# Neural-network predictions

Formula; Symmetry; Method; Remark; Result
amorphous SiO2/HfO2 with an oxide layer of 75% Zr and 25% Bi; -; ML-r²SCAN; "a learned potential made the glass; this method failed a lab check; the HfO2 is largely crystalline"; Vth change -0.28 V
NdYSc2O6; Ibca; ML-r²SCAN; -; E_f -3.7 eV per atom